{"compound": "(010) LaGa surface", "space_group": "#63", "method": "ML-DFT (r2SCAN)", "hydrogen adsorption energy calculated with the r²SCAN functional [eV]": -0.39}
{"compound": "(001) HoNi10Si2 surface", "space_group": "#129", "method": "ML-RPBE", "RPBE-calculated adsorption energy E_ads for CH3 [eV]": 0.38}
{"compound": "(130) Cu3Au2 surface", "space_group": "#83", "method": "an ML model of the study of adsorption in HSE06 (starting from r2SCAN's structures)", "DFT-HSE06 adsorption energy of atomic hydrogen [eV]": -0.21}
{"compound": "MoAlP", "space_group": "Fdd2", "system": "(130) surface", "method": "an ML model of the study of adsorption in HSE06+D4 (starting from r2SCAN's structures)", "nitrogen adsorption energy E_ads at the HSE06-D4 level [eV]": -1.26}
{"compound": "(110) GdAs surface", "space_group": "#123", "method": "ML-RPBE", "E_ad of H using RPBE [eV]": 0.05}
{"compound": "Y4Sc2Al2GaPd6", "space_group": "Immm", "system": "(001) surface", "method": "ML-RPBE", "RPBE-calculated adsorption energy E_ads for CO [eV]": -1.39}
{"compound": "(10-10) TaBS surface", "space_group": "#164", "method": "ML-RPBE", "E_ad of N using RPBE [eV]": -0.35}
{"compound": "(11-20) DyFe9Si9Sb6 surface", "space_group": "#156", "method": "ML-RPBE", "E_ad of C using RPBE [eV]": 2.45}
{"compound": "(20-3) Cu4AlSi surface", "space_group": "#12", "method": "ML-DFT (r2SCAN)", "sulfur adsorption energy calculated with the r²SCAN functional [eV]": -1.41}
{"compound": "MgIrIn2", "space_group": "P6/mmm", "system": "(10-12) surface", "method": "an ML model of the study of adsorption in HSE06 (starting from r2SCAN's structures)", "DFT-HSE06 adsorption energy of atomic hydrogen [eV]": -0.58}
{"compound": "(001) Ti3Ta18Mn3Hg5Mg surface", "space_group": "#35", "method": "ML-RPBE", "E_ad of H using RPBE [eV]": -0.03}
{"compound": "(21-30) Ta4InSi4MoW2 surface", "space_group": "#187", "method": "ML-DFT (r2SCAN)", "sulfur adsorption energy calculated with the r²SCAN functional [eV]": -2.87}
{"compound": "(103) ScRh2Si2 surface", "space_group": "#139", "method": "ML-RPBE", "E_ad of H using RPBE [eV]": -0.30}
{"compound": "(011) CaZr3Mo5O9 surface", "space_group": "#2", "method": "ML-RPBE", "RPBE-calculated adsorption energy E_ads for CO [eV]": -1.47}
{"compound": "LaMnPN", "space_group": "P4/nmm", "system": "(113) surface", "method": "ML-DFT (r2SCAN)", "hydrogen adsorption energy calculated with the r²SCAN functional [eV]": -0.52}
{"compound": "Ir2VZn", "space_group": "P4/mmm", "system": "(102) surface", "method": "ML-RPBE", "RPBE-calculated adsorption energy E_ads for CO [eV]": -1.71}